Crystal & Symmetry & System & Functional & Result \\
\hline
rubidium hafnium oxide Rb$_4$Hf$_5$O$_{12}$ & #86 & temperature: 300 & ML-r²SCAN & mean lattice thermal conductivity with one isotope of each element at 300 K by the Boltzmann equation in r2SCAN 2.6 W/(m K) \\
indium gallium niobium oxide InGa$_2$NbO$_6$ & #15 & at 300 K & ML-r2SCAN+U & isotopically pure lattice thermal conductivity 2.0 W/(m K) \\
magnesium aluminum tantalum nitride Mg$_2$AlTaN$_4$ & #82 & temperature: 300 & ML-r2SCAN+rVV10 & mean lattice thermal conductivity with one isotope of each element at 300 K by the Boltzmann equation in r2SCAN 55 W/(m K) \\
Sr$_2$Cu$_4$As$_2$Pb$_6$Se$_6$S$_7$ & #11 & at 300 K & ML-r2SCAN+rVV10 & isotopically pure lattice thermal conductivity 0.5 W/(m K) \\
AgB$_2$AsO$_6$ & #62 & - & ML-r²SCAN & mean lattice thermal conductivity with one isotope of each element at 300 K by the Boltzmann equation in r2SCAN 2.0 W/(m K) \\
cadmium metastannate & #161 & temperature: 300 & ML-r²SCAN & mean lattice thermal conductivity with one isotope of each element at 300 K by the Boltzmann equation in r2SCAN 9 W/(m K) \\
Zn$_4$InAsSe$_4$ & #1 & - & ML-r2SCAN+rVV10 & mean lattice thermal conductivity with one isotope of each element at 300 K by the Boltzmann equation in r2SCAN 11 W/(m K) \\
Be$_4$P$_2$Te & #119 & at 300 K & ML-r²SCAN & isotopically pure lattice thermal conductivity 16 W/(m K) \\